Machine-learning estimates, not calculations

At the ML-predicted r²SCAN level, interstitial vanadium diffusion in bulk 2H-moly disulfide (doubly positive) shows a migration barrier of 1.41 eV.
At the ML-HSE06 level, Y on B's site next to interstitial C in h-BN (space group P63/mmc) shows a binding energy (Fermi level at the conduction band's bottom) of 1.63 eV.
At the ML-estimated HSE06 level, Y on C's site next to interstitial vanadium (V, which isn't a vacancy) in 4H-SiC (space group P63mc) shows an association energy (positive if bound) for Fermi energy at mid-gap of 1.96 eV.
At the ML-HSE06 level, Lu substituting for Si and the Br_N substitutional defect on neighbouring sites in beta-Si3N4 shows a complex binding energy with E_F at mid-gap of 1.79 eV.
At the surrogate HSE06 level, Ca on the Hf site next to I in place of one O atom in m-HfO2 shows an energy lowering upon pairing, Ca_Hf(0) + I_O(+3) → Ca_Hf–I_O(+3) of 2.36 eV.
At the ML-predicted HSE06 level, a nearest-neighbor pair of tellurium replacing a sulfur atom and barium on the zinc site in zinc-blende ZnS shows a E_B (neutral) of -0.03 eV.
At the ML-estimated HSE06 level, Ga on Si's site next to Sr on Si's site in α-quartz SiO2 (space group P3221) (remark: shallow levels aren't counted) shows a 0/-1 thermodynamic level (from VBM) of 2.25 eV.
At the surrogate HSE06 level, a Ge_Zr substitution next to Te replacing an O atom in monoclinic ZrO2 shows an energy released by the reaction Ge_Zr(0) + Te_O(0) → Ge_Zr–Te_O(0) of 1.63 eV.